Approximate values from a learned model (not first-principles results)

- Mn₅BaAl₆ [P6̄2m, #189]: ML-r²SCAN Debye velocity 3.69 km s⁻¹
- ScCoCuSi₂ [I4̄m2, #119]: ML-r²SCAN Debye velocity 4.38 km s⁻¹
- Fe5AlTe2 [I4/mmm]: ML-r2SCAN+rVV10 Debye velocity 2.19 km s⁻¹
- Ta5W4V [P4/mmm]: ML-r²SCAN Debye velocity 2.40 km s⁻¹
- CuZn₂(PO₄)₂ [P1̄, #2]: ML-r²SCAN Debye velocity 3.59 km s⁻¹
- BaSr3Ti2Te8 [C2/c]: ML-r2SCAN+rVV10 Debye velocity 1.63 km s⁻¹
- MgPtZn11 [C2/m]: ML-r²SCAN Debye velocity 2.25 km s⁻¹
- Si2Cr4Zr3C3 [C2/c]: ML-r²SCAN Debye velocity 4.86 km s⁻¹
- Y₂PSe [R3̄m, #166]: ML-r2SCAN+rVV10 Debye velocity 3.71 km s⁻¹
- SrLi₆IrO₆ [R3̄m, #166]: ML-r²SCAN Debye velocity 3.72 km s⁻¹
- Sr₂Ca₃H₁₀ [C2/m, #12]: ML-r²SCAN Debye velocity 3.83 km s⁻¹
- Zr₆GaSn [Pm3̄, #200]: ML-r²SCAN Debye velocity 3.01 km s⁻¹
- Sc₆NiCu₅ [Cmmm, #65]: ML-r²SCAN Debye velocity 3.20 km s⁻¹
- BaCaSnGe₃Pd₄ [C2, #5]: ML-r²SCAN Debye velocity 2.16 km s⁻¹
- VCuSiAs [P4/nmm, #129]: ML-r²SCAN Debye velocity 3.71 km s⁻¹
- Ca₃Pt₂Ge₄ [Pmm2, #25]: ML-r²SCAN Debye velocity 2.57 km s⁻¹